Estimated by a model fitted to DFT

Crystal; Symmetry; System; Method; Remark; Result
β-Ga2O3; -; single Mo atom replacing Ga adjacent to a single Cd atom replacing Ga; ML-estimated HSE06; shallow levels aren't counted; 0/-1 ionization level above the VBM 3.59 eV
θ-Al2O3; -; substitutional Y on the Al sublattice beside substitutional Ti on the Al sublattice; ML-predicted HSE06; -; fixed-charge binding energy for Ti_Al(-1) + Y_Al(0) → Ti_Al–Y_Al(-1) 0.29 eV
litharge-type SnO; -; complex of substitutional In on the Sn sublattice and an extra, interstitial Li atom; ML-HSE06; -; binding energy for all-neutral constituents 0.91 eV
cuprite Cu2O; -; F_O-V_Cu complex; surrogate HSE06; shallow levels aren't counted; 0/-1 level, VBM-referenced 1.67 eV
alpha-quartz SiO2; -; substitutional As impurity at the Si site next to vanadium at an interstitial site; ML-DFT-HSE06; shallow levels aren't counted; (0/-1) CTL above the VBM 6.68 eV
zinc-blende ZnSe; F-43m; nearest-neighbour pair of interstitial Cu and Ti at a site normally held by Zn; ML-estimated HSE06; -; binding energy (positive if they attract) (Fermi level at the valence band's top) -0.66 eV
GeO2; P42/mnm; C migration by the interstitial mechanism, rutile, charge +4; ML-r2SCAN; -; long-range migration barrier 1.29 eV
h-BN; -; nearest-neighbour configuration of B substituting for N and Ag substituting for B; estimated HSE06; shallow levels aren't counted; position of the +2/+1 level above the VBM 0.97 eV
diamond cubic Si; Fd-3m; Be on Si's site next to interstitial Cl; ML-HSE06; -; binding energy (Fermi level at mid-gap) 1.55 eV
Hf0.5Zr0.5O2 in hafnia's polar orthorhombic form, with Hf and Zr in alternate (001) planes; -; complex of In on the Hf sublattice and the Si-on-Hf substitution at nearest-neighbour separation; ML-HSE06; -; energy lowering upon pairing, In_Hf(+1) + Si_Hf(+1) → In_Hf–Si_Hf(+2) 0.4 eV
cubic Y2O3; -; 1NN complex of a vacant O site with a single Zn atom replacing Y; ML-predicted HSE06; -; complex binding energy for total charge 0 1.02 eV
wurtzite GaN; -; sulfur replacing a nitrogen atom paired with a Sr_Ga substitution; ML-HSE06; -; binding energy at E_F = the conduction band's bottom 0.39 eV